Predictions of a model fitted to DFT

With ML-r2SCAN meta-GGA, we obtain for Nb0.82Si0.18O2.41 glass (remark: a learned potential made the glass) a static dielectric constant of 17.9.